Surrogate-model predictions (not calculations)

Within ML-r2SCAN+rVV10, a-Ga₀.₅₇In₀.₂₃Sn₀.₂O₁.₆ (remark: a learned potential made the glass) is found to have a Young's modulus of 121 GPa. Within ML-r2SCAN+rVV10, a-Hf₀.₅₅Zr₀.₂₈Ba₀.₁₇O₁.₈₃ (remark: a learned potential made the glass) is found to have a Young's modulus of 111 GPa.